Estimates for ideal, clean interfaces

Task: estimate the surrogate r2SCAN+rVV10 result for a film of I4/mcm Hf2Ge(112) on P6_3/mmc Ti3SiC2(0001).
Answer: work of separation W_sep 4.4 J/m^2

Q: What does surrogate r2SCAN+rVV10 give for the interface between Ce(001) and TiO2-terminated cubic perovskite-structured SrTiO3(001) (remark: this method failed a lab check: a work of adhesion's change between two substrates)?
A: The work of separation W_sep is 2.5 J/m^2.

Q: What does surrogate r2SCAN+rVV10 give for a film of Pnma SrRuO3(010) on P6/mmm YCo5(10-10)?
A: The work of separation W_sep is 3.8 J/m^2.

Q: What does surrogate r2SCAN+rVV10 give for I41/amd Zr9S2(001) on Fm-3m CaSe(100) (remark: this method failed a lab check: work of separation)?
A: The work of separation W_sep is 1.1 J/m^2.